Surrogate-model predictions

monoclinic ZrO2, Fe in interstitial configuration [+2] by estimated r2SCAN => migration barrier 3.3 eV
MgO [Fm-3m], Ge on Mg's site next to Ni on Mg's site by ML-estimated HSE06 => binding energy with the Fermi level at mid-gap 0.16 eV
zinc-blende GaAs, Al_Ga substitution next to Na replacing a Ga atom by estimated HSE06 (remark: shallow levels aren't counted) => energy of the 0/-1 transition above the valence band top 0.14 eV
monoclinic HfO2 [P21/c], Si_O-Li_i pair by ML-HSE06 => binding energy of the pair in charge state +5 -0.33 eV
beta-Ga2O3 [C2/m], complex of Br at a site normally held by O and an extra O atom between lattice sites at nearest-neighbour separation by ML-HSE06 => binding energy of the +1 complex 0 eV
diamond-cubic Ge [Fd-3m], complex of a tellurium atom occupying a germanium site and substitutional tellurium on the germanium sublattice by ML-HSE06 => defect-pair binding energy for Te_Ge(+2) + Te_Ge(+2) + 2 e⁻ → Te_Ge–Te_Ge(+2) -0.13 eV
diamond cubic Si [Fd-3m], interstitial Cr next to interstitial Mn by surrogate HSE06 (remark: shallow levels aren't counted) => E(+2/+1) − E_VBM 0.37 eV
wurtzite AlN, As on Al's site next to Nb on Al's site by surrogate HSE06 (remark: shallow levels aren't counted) => transition level above valence band (+1/0) 3.77 eV
bulk 2H-MoS2, Ba_Mo-Ca_Mo pair by ML-estimated HSE06 (remark: shallow levels aren't counted) => 0/-1 charge-state transition energy above the VBM 0.65 eV
rhombohedral perovskite LaAlO3, nearest-neighbour configuration of Sr occupying one Al site and substitutional Na on the La site by ML-estimated HSE06 => binding energy (positive if they attract) (Fermi level at the valence band's top) 1.06 eV
cubic BN, substitutional Sr on the B sublattice next to Zr replacing a B atom by ML-estimated HSE06 (remark: shallow levels aren't counted) => location of ε(-1/-2) above the valence band edge 5.56 eV
hafnon (HfSiO4), Cl in place of one O atom next to Hf replacing an O atom by estimated HSE06 (remark: shallow levels aren't counted) => +7/+5 thermodynamic level (from VBM) 1.43 eV
α-quartz SiO2 [P3221], Ag at a site normally held by Si directly beside the P_Si substitutional defect by estimated HSE06 => reaction energy gain for Ag_Si(-2) + P_Si(+1) → Ag_Si–P_Si(-1) 2.46 eV
anatase TiO2 [I41/amd], complex of chlorine in place of one oxygen atom and a lithium interstitial by surrogate HSE06 (remark: shallow levels aren't counted) => +8/+4 level below the conduction band minimum 2.94 eV
3C-SiC, vacancy-assisted Mn on C sites (with V_C), q = +2 by surrogate HSE06 => migration barrier 5.91 eV
rutile GeO2 [P42/mnm], nearest-neighbour pair of a single F interstitial and one Cl atom in place of a host O atom by surrogate HSE06 => fixed-charge binding energy (q = +1) 0.33 eV
Al2O3 [C2/m], Mo migration by the interstitial mechanism, θ-phase, charge +4 by estimated r2SCAN => migration barrier 1.73 eV
wurtzite GaN, Sr in place of one Ga atom beside Si substituting for Ga by estimated HSE06 => pair binding energy (Si_Ga(+1) + Sr_Ga(0) → Si_Ga–Sr_Ga(+1)) 0.45 eV
zinc-blende GaP [F-43m], Te on P's site next to interstitial Na by estimated HSE06 (remark: shallow levels aren't counted) => transition level above valence band (+2/0) 2.16 eV
Hf0.5Zr0.5O2 in hafnia's polar orthorhombic form, with Hf and Zr in alternate (001) planes, nearest-neighbour configuration of the As-on-Zr substitution and Ta occupying one Hf site by ML-predicted HSE06 (remark: shallow levels aren't counted) => transition level above valence band (-2/-3) 4.96 eV
zinc-blende CdTe, interstitial Br atom [+1] by ML-r2SCAN => long-range migration barrier 0.58 eV
wurtzite ZnO [P63mc], Ga on O's site next to Li on Zn's site by ML-predicted HSE06 (remark: shallow levels aren't counted) => E(+4/+2) − E_VBM 0.46 eV
zinc-blende SiGe, H on Ge's site next to P on Si's site, an ordered alloy by ML-predicted HSE06 => fixed-charge binding energy for H_Ge(-1) + P_Si(+1) + e⁻ → H_Ge–P_Si(-1) 0.78 eV
zircon-type ZrSiO4, In substituting for Zr next to Y replacing a Zr atom by estimated HSE06 (remark: shallow levels aren't counted) => -1/-2 level, VBM-referenced 0.83 eV